Estimates, from a fitted model

Columns: ML-estimated mean atomic volume [Å³ per atom]; ML-estimated bulk modulus B [GPa]; ML-estimated Debye temperature Θ_D [K]; ML-estimated coefficient of thermal conductivity [W/(m K)]
BaNa2Be2F8 | 12.44 45 362 1.90
SrHgTeO5 | 14.17 110 307 1.69
EuSiAs | 24.3 53 266 3.56
N5Cl2F11 | 15.70 6.0 164 1.30
CsF5SrZn | 17.30 38 261 1.13
NbV3H9SeOF4 (No. 19) | 10.07 37 360 2.13
TaTlSe2 | 23.6 53 141 5.0
Be3Nb2H4O10 (C2/c) | 9.40 73 549 2.63
SrNdCuK3 | 49.4 9 125 12.3
LiGaC16Cl12O4F24 | 16.23 7.7 172 1.39
YbSn2 (No. 191) | 26.4 53 203 18.7
BaLuTiP3O12 | 13.60 76 444 2.36
KH3 | 14.91 13 337 4.02
Li2PtC2 (No. 164) | 13.20 70 340 9.2
K2Pb3Si3O9F2 | 15.60 53 303 1.23
LuGaSe2O (P4/nmm) | 19.87 73 235 1.95
C2PdNCl3 | 21.5 10 162 1.87
Ba2CoBrO3 | 19.18 61 260 1.70
NaAgSe | 21.8 41 215 0.78
CuRuSe4 | 18.89 90 275 2.77
Cs2TiAs4O13 | 16.03 52 352 1.74
Fe0.9Mn0.1Se | 19.27 36 208 2.83
Eu3O2Pt4.9Sr2.1 | 20.5 90 209 7.4
Re3Sn2B2C2Se5 | 18.80 55 230 3.68